Calculated results with some random noise added

wurtzite aluminium nitride (#186), vacancy-Ga pair (V_Al–Ga_Al) by approximate HSE06 (remark: Ga_Al–v_Al can rearrange into a lower defect) => Ec − ε(2-/3-) 2.79 eV
corundum (aluminum(III) oxide), Ge-C pair (Ge_Al–C_Al) by approximate HSE06 (remark: C_Al–Ge_Al(-3) has rearranged away from the named sites; the host may rearrange around C_Al–Ge_Al(-3); C_Al–Ge_Al(-4) can rearrange into a lower defect; C_Al–Ge_Al(-4) has rearranged away from the named sites; the host may rearrange around C_Al–Ge_Al(-4); C_Al–Ge_Al(-4) may not be converged) => Ec − ε(3-/4-) 1.53 eV